B<sub>2</sub>CdO<sub>6</sub>Ti (3-1-21) surface (space group R-3, No. 148), from the bulk band edges | ML-hybrid DFT (HSE06) | CBM depth below vacuum 3.9 eV
Sr2Ge7O16 (space group P-4b2), (100) surface, from the bulk band edges | ML-DFT (r2SCAN) | CBM depth below vacuum 4.1 eV
SiTe<sub>2</sub> (101) surface (space group P4<sub>1</sub>2<sub>1</sub>2, No. 92), from the bulk band edges | ML-hybrid DFT (HSE06) | CBM depth below vacuum 4.1 eV
K<sub>2</sub>Np<sub>2</sub>S<sub>6</sub>U (10-1) surface (space group C2/m, No. 12), from the bulk band edges | ML-r²SCAN+rVV10 | CBM depth below vacuum 3.5 eV
Ca2CoSi2O7 (space group P-421m), (100) surface, from the bulk band edges | ML-r²SCAN+U | CBM depth below vacuum 2.5 eV
Ga<sub>2</sub>O<sub>5</sub>Si (11-1) surface (space group P2<sub>1</sub>/c, No. 14), from the bulk band edges | ML-hybrid DFT (HSE06) | CBM depth below vacuum 4.0 eV
CaFe2OS2 (space group Pmmn), (011) surface, from the bulk band edges | ML-hybrid DFT (HSE06) | CBM depth below vacuum 3.2 eV
Ba<sub>2</sub>GdO<sub>6</sub>Ta (110) surface (space group Fm-3m, No. 225), from the bulk band edges | ML-hybrid DFT (HSE06) | CBM depth below vacuum 1.5 eV
La<sub>3</sub>RbS<sub>7</sub>Sn (11-20) surface (space group P6<sub>3</sub>, No. 173), from the bulk band edges | ML-DFT (r2SCAN) | CBM depth below vacuum 2.0 eV
Ba2CaMn3Ga6O16 (space group R-3m), (01-12) surface, from the bulk band edges | ML-hybrid DFT (HSE06) | CBM depth below vacuum 2.8 eV
F<sub>8</sub>HSc<sub>2</sub> (221) surface (space group C2/m, No. 12), from the bulk band edges | ML-r²SCAN+U | CBM depth below vacuum 7.1 eV
Sr5Si2As6 (space group Pbam), (100) surface, from the bulk band edges | ML-r²SCAN+rVV10 | CBM depth below vacuum 2.5 eV
Cu2BeGeSe4 (space group Pc), (010) surface, from the bulk band edges | ML-DFT (r2SCAN) | CBM depth below vacuum 4.5 eV
Sr3IrO6 (space group P21/c), (010) surface, from the bulk band edges | ML-DFT (r2SCAN) | CBM depth below vacuum 4.6 eV
TlHgI4 (space group P21/c), (001) surface, from the bulk band edges | ML-hybrid DFT (HSE06) | CBM depth below vacuum 4.6 eV
O<sub>4</sub>VY (10-1) surface (space group P2<sub>1</sub>/c, No. 14), from the bulk band edges | ML-hybrid DFT (HSE06) | CBM depth below vacuum 3.9 eV